Rough figures, taken from calculations and perturbed at random.

The approximate DFT (r2SCAN) data give the solute segregation energy ΔE_seg referenced to a bulk-like site in Si for the Si0.5Ge0.5/Si(111) heterostructure with an interfacial Ge or Si atom replaced by In (1.95×10¹⁴ per cm²) (remark: the alloy is an ordered stand-in) as -0.2 eV.
Note on interstitial H at the Si0.5Ge0.5/Si(111) interface (0.65×10¹⁴ per cm²) (remark: the alloy is an ordered stand-in): solute segregation energy ΔE_seg referenced to a bulk-like site in Si with approximate DFT (r2SCAN) is about 0.0 eV.
Result for Cu in an interfacial interstitial site of the Ge-on-Si(110) heterostructure (0.8×10¹⁴ per cm²) (remark: another sort of site lies lower), approximate DFT (r2SCAN) level, solute segregation energy ΔE_seg referenced to a bulk-like site in Ge: -0.42 eV.
What does approximate DFT (r2SCAN) give for the solute segregation energy ΔE_seg referenced to a bulk-like site in Ge of Te substituting for Ge or Si at the Ge/Si(001) heterointerface (0.84×10¹⁴ per cm²)? about -0.2 eV.
For the dopant energy at the interface relative to that in bulk Al0.5Ga0.5As for interfacial Si occupying Al or Ga lattice sites in the Al0.5Ga0.5As/GaAs(001) heterostructure (1.56×10¹⁴ per cm²), the approximate hybrid DFT (HSE06) value is about 0.03 eV.
The table lists the approximate DFT (r2SCAN) dopant energy at the interface relative to that in bulk Si0.25Ge0.75 for As in place of Ge or Si at the interface of Ge on Si0.25Ge0.75(001) (1.59×10¹⁴ per cm²) (remark: the alloy is an ordered stand-in) as 0.0 eV.
The entry for the Si0.75Ge0.25/Si(110) heterostructure with an interfacial Ge or Si atom replaced by Ga (1.19×10¹⁴ per cm²) (remark: the alloy is an ordered stand-in) records the approximate hybrid DFT (HSE06) solute segregation energy ΔE_seg referenced to a bulk-like site in Si as about -0.13 eV.
In the approximate DFT (r2SCAN) description of substitutional B on Ge or Si sites at the Ge/Si0.25Ge0.75(001) interface (0.79×10¹⁴ per cm²) (remark: the alloy is an ordered stand-in), the dopant energy at the interface relative to that in bulk Si0.25Ge0.75 is -0.11 eV.
Note on substitutional Sn on the Ge site at the GaAs/Ge(001) interface (1.55×10¹⁴ per cm²): solute segregation energy ΔE_seg referenced to a bulk-like site in Ge with approximate DFT (r2SCAN) is -0.23 eV.
For beryllium occupying germanium or silicon sites at the interface of silicon grown on (001)-oriented Si0.75Ge0.25 (0.83×10¹⁴ per cm²) (remark: the alloy is an ordered stand-in), we find the approximate DFT (r2SCAN) dopant energy at the interface relative to that in bulk Si0.75Ge0.25 to be 0.04 eV.
The approximate hybrid DFT (HSE06) result for the solute segregation energy ΔE_seg referenced to a bulk-like site in Si of the Si0.75Ge0.25/Si(110) heterostructure with an interfacial Ge or Si atom replaced by Bi (1.19×10¹⁴ per cm²) (remark: the alloy is an ordered stand-in) is -0.01 eV.
